Rough figures, taken from calculations and perturbed at random

{"formula": "Si-I", "case": "complex of Ge at a Si site and a S_Si substitution", "xc": "approximate HSE06", "binding energy of the complex formed via Ge_Si(0) + S_Si(+2) → Ge_Si–S_Si(+2) [eV]": -0.05}
{"formula": "wurtzite GaN", "case": "substitutional Ca on the Ga sublattice next to a Si_Ga substitution", "xc": "approximate HSE06", "fixed-charge binding energy for Ca_Ga(0) + Si_Ga(+1) → Ca_Ga–Si_Ga(+1) [eV]": 0.93}
{"formula": "Hf0.5Zr0.5O2 in hafnia's polar orthorhombic form, with Hf and Zr in alternate (001) planes", "case": "La on the Zr site beside an Al atom occupying a Zr site", "xc": "approximate HSE06", "remark": "the host may rearrange around Al_Zr–La_Zr(0)", "charge-conserving binding energy for Al_Zr(0) + La_Zr(0) → Al_Zr–La_Zr(0) [eV]": 1.62}
{"formula": "germanium", "case": "Al on the Ge site paired with a Li interstitial", "xc": "approximate HSE06", "binding energy evaluated at the conduction band's bottom [eV]": 0.28}
{"formula": "C", "sg": "Fd-3m", "case": "As on the C sublattice with substitutional As on the C site as its nearest neighbour", "xc": "approximate HSE06", "binding energy of the complex formed via As_C(+1) + As_C(+1) → As_C–As_C(+2) [eV]": -2.93}
{"formula": "monoclinic HfO2", "case": "Y_Hf-F_i pair", "xc": "approximate HSE06", "remark": "Y_Hf–F_i can rearrange into a lower defect; F_i can rearrange into a lower defect", "pair binding energy for a Fermi level at the conduction band's bottom [eV]": 0.11}
{"formula": "monoclinic ZrO2", "sg": "P21/c", "case": "Ta-on-Zr substitution directly beside a single H interstitial", "xc": "approximate HSE06", "binding energy at E_F = mid-gap [eV]": 0.09}
{"formula": "4H-SiC", "sg": "P63mc", "case": "Ge on Si's site next to a vacancy of Si", "xc": "approximate HSE06", "remark": "Ge_Si–v_Si can rearrange into a lower defect; v_Si can rearrange into a lower defect", "binding energy (positive if they attract) (Ge_Si(0) + v_Si(-1) → Ge_Si–v_Si(-1)) [eV]": -0.33}
{"formula": "rutile SnO2", "case": "Al occupying one Sn site in the first coordination shell of Nb at a site normally held by Sn", "xc": "approximate HSE06", "binding energy (positive if they attract) (between neutral defects) [eV]": 2.48}
{"formula": "α-Al2O3", "case": "nearest-neighbor pair of Ge in place of one Al atom and Ca at an Al site", "xc": "approximate HSE06", "remark": "some electrons of Ca_Al–Ge_Al(-4) may be the host's own; some electrons of Ge_Al(-3) may be the host's own", "equilibrium binding energy at the conduction band's bottom [eV]": -0.69}
{"formula": "hexagonal La2O3", "sg": "P-3m1", "case": "Al on La's site next to Al on La's site", "xc": "approximate HSE06", "stabilization energy of the pair in Al_La(0) + Al_La(+1) → Al_La–Al_La(+1) [eV]": -0.05}
{"formula": "quartz-type GeO2", "case": "F-on-O substitution next to the N_O substitutional defect", "xc": "approximate HSE06", "remark": "the host may rearrange around F_O–N_O(+3); F_O–N_O(+3) may not be converged; the host may rearrange around N_O(+2)", "complex binding energy for total charge +3 [eV]": -0.92}